Q: What does ML-r2SCAN+rVV10 with HSE06 band edges give for tetragonal Ti4O5(101)/cubic Cs2PtCl6(111) (remark: this method failed a lab check)?
A: The n-SBH is 0.74 eV.